Surrogate-model predictions

Calculations on a vanadium interstitial neighboring a Cu interstitial in monoclinic ZrO₂ (P2₁/c) with estimated hybrid DFT (HSE06) yield an E_b for neutral pair from neutral constituents (energy cost of separating the pair) of 0.78 eV. Calculations on a vanadium interstitial neighboring an O self-interstitial in cubic Y₂O₃ with ML-predicted hybrid DFT (HSE06) (remark: shallow levels aren't counted) yield a (−/2−) thermodynamic transition level above the valence band edge of 5.11 eV. With ML-predicted hybrid DFT (HSE06), we obtain for Vac_Ga-mediated Lu_Ga diffusion in zinc blende GaAs (F-43m) (triply negative) a migration barrier of 2.31 eV. Calculations on the Si-Fe pair (Siᵢ–Feᵢ) in diamond cubic Si (Fd-3m) with estimated hybrid DFT (HSE06) (remark: shallow levels aren't counted) yield a (0/−) thermodynamic transition level above the valence band edge of 1.1 eV. With ML-DFT (r2SCAN), we obtain for Vac_B-mediated Cd_B diffusion in zinc blende BAs (F-43m) (net charge 0) a migration barrier of 3.63 eV. With ML-predicted hybrid DFT (HSE06), we obtain for the P-Al pair (P_S–Al_Mo) in molybdenite (MoS₂) (P6₃/mmc) (remark: shallow levels aren't counted) a (2−/3−) thermodynamic transition level above the valence band edge of 1.09 eV. Calculations on As hopping between interstitial positions in wurtzite ZnO (P6₃mc) (net charge +5) with ML-DFT (r2SCAN) yield a migration barrier of 1.98 eV. Calculations on the Sn-Fe pair (Sn_In–Fe_In) in monoclinic InGaZnO₄ (P2/m) (modeled as an ordered alloy) with ML-predicted hybrid DFT (HSE06) (remark: shallow levels aren't counted) yield a (2+/+) thermodynamic transition level above the valence band edge of 0.03 eV. Calculations on the Si-In pair (Si_Zn–In_Zn) in zinc blende ZnSe with ML-predicted hybrid DFT (HSE06) yield an E_b for In_Zn⁺ + Si_Zn⁰ ⇌ (In_Zn–Si_Zn)⁺ (energy cost of separating the pair) of 0.3 eV. Calculations on the Ti-Mo pair (Tiᵢ–Mo_Ti) in rutile TiO₂ with ML-predicted hybrid DFT (HSE06) (remark: shallow levels aren't counted) yield a (4+/3+) thermodynamic transition level above the valence band edge of 2.6 eV. With estimated hybrid DFT (HSE06), we obtain for the Cl-N pair (Clᵢ–N_As) in zinc blende AlAs (F-43m) an E_b for Fermi energy at the conduction band edge (energy cost of separating the pair) of 0.67 eV. With surrogate hybrid DFT (HSE06), we obtain for the Ti-Ta pair (Ti_Si–Ta_Si) in 4H-SiC an E_b for Ta_Si⁺ + Ti_Si⁰ ⇌ (Ta_Si–Ti_Si)⁺ (energy cost of separating the pair) of 0.18 eV. With ML-estimated hybrid DFT (HSE06), we obtain for Cl on O's site next to Nb on Cu's site in Cu2O (Pn-3m) an E_b for Cl_O⁰ + Nb_Cu⁺ ⇌ (Cl_O–Nb_Cu)⁺ (energy cost of separating the pair) of 1.25 eV. With surrogate hybrid DFT (HSE06), we obtain for the Li-Re pair (Liᵢ–Re_C) in cubic diamond (C) (remark: shallow levels aren't counted) a (+/0) thermodynamic transition level above the valence band edge of 3.38 eV. With ML-predicted hybrid DFT (HSE06), we obtain for the vacancy-Cu pair (Vac_O–Cu_Sn) in rutile SnO₂ an E_b for neutral pair from neutral constituents (energy cost of separating the pair) of 5.28 eV. Calculations on the O-Mg pair (Oᵢ–Mg_Si) in α-quartz SiO₂ with ML-predicted hybrid DFT (HSE06) (remark: shallow levels aren't counted) yield a (0/−) thermodynamic transition level above the valence band edge of 2.66 eV.